ML-r²SCAN+rVV10 shifted to the HSE06 gap predicts that Na2ZrI4Cl2 (space group C2/m) has an index of refraction at 589 nm of 2.21.
ML-r2SCAN predicts that PtPdCd2Sm4O12 (space group P-1) (remark: 4f levels left out) has a predicted minimum vertical band gap in the presence of SOC of 1.55 eV.
ML-r2SCAN predicts that KSn2Sb3Ru3 (space group Pmmm) has an ε2^inter(1.5 eV) of 12.7.
ML-r2SCAN gives the Y-Zn-Al compound YZn3Al4 (space group P4/mmm) a solar energy absorption of an opaque layer of 36.5 %.